Estimates for ideal, clean interfaces

At the ML-estimated r2SCAN+rVV10 level, C(111) [Fd-3m] on Ca2V2O7(001) [P-1] shows a work of interfacial separation of 1.79 J/m².
At the ML-estimated r2SCAN+rVV10 level, ScGe(010) [Cmcm] on LaCd(110) [Pm-3m] shows a work of interfacial separation of 1.77 J/m².
According to ML-estimated r2SCAN+rVV10, Hf(0001) on V2O5(001) (shcherbinaite structure) (remark: this method failed a lab check: a work of adhesion's change between two substrates) has a work of separation (WoS) of 4.64 J/m².
At the ML-estimated r2SCAN+rVV10 level, Pnma SrRuO3(010) on Cmcm AgCuS(010) (remark: this method failed a lab check: work of separation) shows a work of interfacial separation of 1.39 J/m².
At the ML-estimated r2SCAN+rVV10 level, P4/mmm NbIr(101) on Cmcm TaB(010) shows a work of interfacial separation of 5.21 J/m².
At the ML-estimated r2SCAN+rVV10 level, NiS(10-11) [R3m] on Ba2ZrO4(001) [I4/mmm] (remark: this method failed a lab check: work of separation) shows a work of interfacial separation of 0.56 J/m².
According to ML-estimated r2SCAN+rVV10, YZn(110) [Pm-3m] on YB6(111) [Pm-3m] has a work of interfacial separation of 2.31 J/m².
According to ML-estimated r2SCAN+rVV10, ZrAl3(001) [I4/mmm] on ZrSe3(001) [P21/m] (remark: this method failed a lab check: work of separation) has a work of interfacial separation of 1.17 J/m².
According to ML-estimated r2SCAN+rVV10, Hf5Ge3(10-10) [P63/mcm] on TiSi2(010) [Cmcm] has a work of interfacial separation of 4.18 J/m².
At the ML-estimated r2SCAN+rVV10 level, TmMg(100) [Pm-3m] on TiO2(112) [I41/amd] (remark: this method failed a lab check: work of separation) shows a work of interfacial separation of 2.95 J/m².
At the ML-estimated r2SCAN+rVV10 level, Mo5Si3(101) [I4/mcm] on MoO2(101) [P42/mnm] shows a work of interfacial separation of 3.27 J/m².
According to ML-estimated r2SCAN+rVV10, Pr2O3(0001) [P-3m1] on Zn2V2O7(110) [C2/m] has a work of interfacial separation of 1.5 J/m².
According to ML-estimated r2SCAN+rVV10, PbSe(100) [Fm-3m] on BaZrO3(100) [Pm-3m] has a work of interfacial separation of 1.13 J/m².
According to ML-estimated r2SCAN+rVV10, Pm-3m BaNbO3(100) on P42/mnm TiO2(100) (remark: this method failed a lab check: work of separation) has a work of interfacial separation of 1.59 J/m².
According to ML-estimated r2SCAN+rVV10, Pm-3n V3Ge(100) on Pmn21 WTe2(001) has a work of interfacial separation of 1.36 J/m².
According to ML-estimated r2SCAN+rVV10, Ta3S2(010) [Aem2] on Pd7Se2(10-1) [P21/c] has a work of interfacial separation of 1.11 J/m².